We used a machine-learned model to estimate what the named method would give for every value below; these are not calculations or measurements. Some random noise has been added.

Here the relaxed film-substrate work of separation for Pb (111) in contact with Ti-ended Ti2AlC (0001) across an interface containing a sheet density of 8.3e14 H atoms per cm² (remark: not checked against measurements) is given by ML-estimated r²SCAN as 1.06 J/m^2.
In the ML-estimated HSE description of a single C interstitial trapped by the Al4V cluster in diamond cubic Si, the trap binding energy (last interstitial only, all species neutral, positive if trapped) is 4.74 eV.
If ML-estimated r²SCAN is used for an interface holding an amount of H equivalent to 0.80 ML between Mo (110) and La2O3 (0001) (remark: not checked against measurements), the resulting work of separation (relaxed separated slabs minus the joined interface, per unit area, with the impurity on its preferred side) is 0.7 J/m^2.
If ML-estimated HSE is used for the P<sub>Si</sub>–Mo<sub>i</sub> complex in diamond cubic Si (No. 227), the resulting pairing energy (positive = bound) for neutral defects is 0.51 eV.
The ML-estimated r2SCAN+rVV10 data give the relaxed interfacial work of separation for the Nb (110)/MgO (001) interface with N at 4.3 atoms per nm² (remark: this method failed a lab check: a work of adhesion's change between two substrates) as about 0.92 J/m^2.
